Surrogate-model predictions for materials that may not exist (not simulated directly).

Within ML-r2SCAN, Li2BaBe4O6 (space group P4/ncc) is found to have a shear elastic modulus of 77 GPa.